Surrogate-model predictions

ML-estimated HSE06 gives Se on Si's site next to Te on Si's site in beta-SiC a binding energy (positive if they attract) (Se_Si(+1) + Te_Si(+2) + 2 e⁻ → Se_Si–Te_Si(+1)) of 0.19 eV.
surrogate HSE06 predicts that the F_O-Cu_i pair in baddeleyite-type HfO2 has a pair binding energy for a Fermi level at the host's own trapped hole's level of -0.9 eV.
ML-estimated r2SCAN predicts that migration of interstitial He in Al2O3 in R-3c (corundum, charge +2) has a hopping barrier for long-range diffusion of 2.75 eV.